ML estimates for real and hypothetical materials.

Formula & Symmetry & Method & Predicted band gap [eV] \\
\hline
Zn16Sn15Sb32Te & P-4 & ML-HSEsol & 0.49 \\